Estimated by a model fitted to DFT

## polar orthorhombic HfO2 (Pca21), nearest-neighbour pair of the V_Hf defect and Lu at a site normally held by Hf
ML-estimated HSE06 results
reaction energy gain for Lu_Hf(-1) + v_Hf(-4) → Lu_Hf–v_Hf(-5): -0.48 eV

## HfZrO4 (Pc), B_Zr substitutional defect next to a single C interstitial, an ordered alloy
ML-predicted HSE06 results
binding energy (positive if they attract) (between neutral defects): 4.52 eV

## monoclinic ZrO2, one Ti atom in place of a host Zr atom with Na on the Zr sublattice as its nearest neighbour
estimated HSE06 results
complex binding energy, Na_Zr(-1) + Ti_Zr(0) → Na_Zr–Ti_Zr(-1): 0.55 eV

## fluorite CaF2, interstitial H with substitutional N on the F site as its nearest neighbour
estimated HSE06 results
neutral binding energy: 5.24 eV

## β-Ga2O3, F replacing an O atom paired with Se substituting for O
surrogate HSE06 results
complex binding energy, F_O(+1) + Se_O(+2) → F_O–Se_O(+3): -0.48 eV

## zinc-blende GaAs, nearest-neighbour pair of the Si-on-As substitution and Cl at an interstitial site
ML-HSE06 results
pair binding energy (Si_As(-1) + Cl_i(+1) → Si_As–Cl_i(0)): 0.84 eV

## bixbyite In2O3, Na on In's site next to S on O's site
surrogate HSE06 results
binding energy (positive if they attract) (Na_In(0) + S_O(+4) → Na_In–S_O(+4)): 5.18 eV

## cubic GaP, nearest-neighbor pair of a S_P substitution and an Al atom occupying a Ga site
surrogate HSE06 results
association energy for Al_Ga(0) + S_P(+1) → Al_Ga–S_P(+1): 0.07 eV

## 4H-SiC, single Sc atom replacing Si directly beside Ga at a site normally held by C
surrogate HSE06 results
association energy for Ga_C(0) + Sc_Si(-1) → Ga_C–Sc_Si(-1): 0.31 eV

## tetragonal TiSrO3 (I4/mcm), defect pair of interstitial vanadium and a B dopant on a Ti site
ML-predicted DFT-HSE06 results
E_bind for B_Ti^{-1} + vanadium_i^{+2} -> (B_Ti-vanadium_i)^{+1} (positive if bound): 1.01 eV

## beta-Si3N4 (P63/m), O on N's site next to Zr on Si's site
ML-estimated HSE06 results
binding energy (positive if they attract) (between neutral defects): 1.13 eV

## α-quartz SiO2, nearest-neighbour configuration of a vacant Si site and Y substituting for Si
ML-predicted HSE06 results
binding energy (attraction positive) for Y_Si(-1) + v_Si(-1) → Y_Si–v_Si(-2): 2.99 eV

## α-Al2O3, Al_O-Y_Al pair
estimated HSE06 results
defect-pair binding energy for Al_O(0) + Y_Al(0) → Al_O–Y_Al(0): 0.72 eV

## wurtzite BeO, Cu on Be's site next to interstitial H
surrogate HSE06 results
neutral-state association energy: 3.94 eV

## silicon, P on Si's site next to interstitial Li
ML-HSE06 results
binding energy of the complex formed via P_Si(+1) + Li_i(+1) → P_Si–Li_i(+2): -0.55 eV

## C-type Y2O3, complex of Ba replacing an Y atom and a Hf atom occupying an Y site
estimated HSE06 results
charge-conserving binding energy for Ba_Y(-1) + Hf_Y(0) → Ba_Y–Hf_Y(-1): 0.22 eV

## zircon-type HfSiO4, C_O substitutional defect next to one In atom in place of a host Si atom
surrogate HSE06 results
binding energy (positive if they attract) (C_O(-1) + In_Si(-1) → C_O–In_Si(-2)): -0.19 eV

## cubic ZnSe, nearest-neighbour pair of Mg at a site normally held by Zn and In occupying one Zn site
estimated HSE06 results
defect-pair binding energy for In_Zn(+1) + Mg_Zn(0) → In_Zn–Mg_Zn(+1): 0.05 eV

## wurtzite ZnO (P63mc), Sc_Zn-Zn_i pair
estimated HSE06 results
neutral complex dissociation energy: -0.26 eV

## germanium, Sn on Ge's site next to interstitial Cu
surrogate HSE06 results
binding energy (positive if they attract) (Sn_Ge(0) + Cu_i(+1) → Sn_Ge–Cu_i(+1)): 0 eV

## wurtzite AlN, nearest-neighbour configuration of substitutional As on the N site and substitutional Re on the Al site
ML-HSE06 results
binding energy evaluated at the valence band's top: -1.43 eV

## crystalline InGaZnO4, with Ga and Zn ordered in rows, Fe on Zn's site next to Ta on Zn's site
ML-predicted HSE06 results
association energy for Fe_Zn(0) + Ta_Zn(+2) → Fe_Zn–Ta_Zn(+2): 0.25 eV

## rock-salt MgO, F on O's site next to Zr on Mg's site
ML-predicted HSE06 results
binding energy (positive if they attract) (F_O(+1) + Zr_Mg(+1) → F_O–Zr_Mg(+2)): -0.48 eV

## rhombohedral LaAlO3, nearest-neighbour configuration of substitutional Ta on the La site and Na occupying one Al site
ML-predicted HSE06 results
fixed-charge binding energy for Na_Al(-2) + Ta_La(0) → Na_Al–Ta_La(-2): 0.4 eV

## ZrSiO4 (I41/amd), La_Zr-Na_Zr pair
ML-predicted HSE06 results
binding energy of the pair in charge state -4: -0.79 eV

## ZB InP, fluorine interstitial beside substitutional zinc on the indium sublattice
surrogate HSE06 results
defect-pair binding energy for Zn_In(-1) + F_i(-1) → Zn_In–F_i(-2): -0.38 eV

## wurtzite GaN (P63mc), single Be interstitial paired with the Li interstitial at nearest-neighbour distance
ML-estimated HSE06 results
Fermi-level-dependent binding energy at mid-gap: -0.76 eV

## diamond (C), Al on C's site next to Cu on C's site
ML-HSE06 results
association energy for Al_C(+1) + Cu_C(+1) → Al_C–Cu_C(+2): 4.28 eV

## zinc-blende BAs, nearest-neighbor pair of Zr at a B site and substitutional Be on the B sublattice
surrogate HSE06 results
binding energy (positive if they attract) (Be_B(-1) + Zr_B(+1) → Be_B–Zr_B(0)): 0.5 eV

## rutile SnO2 (P42/mnm), Ca_Sn substitution next to a Zn atom occupying a Sn site
surrogate HSE06 results
fixed-charge binding energy (q = +1): 1.41 eV

## zinc-blende ZnS, S vacancy next to a Fe atom at an interstitial site
ML-predicted HSE06 results
energy gain upon v_S(+2) + Fe_i(+2) → v_S–Fe_i(+4): -1.36 eV

## zinc-blende CdTe (F-43m), O_Te-V_Te pair
ML-predicted HSE06 results
binding energy associated with O_Te(0) + v_Te(+2) → O_Te–v_Te(+2): 0.24 eV